Estimates, from a fitted model

ML-estimated energy of formation [eV per atom]
V0.02Nb1.98H0.94, -0.12
tetragonal Nb4.67V0.1Te4 [I4/m], -0.45
PAuCBr4, -0.16
SnHo3Br3O5, -2.95
Ni2Ge, -0.31
CeLi2, 0.01
LaAl0.14Ni4.86, -0.27
TaC0.92N0.08 [Fm-3m], -0.75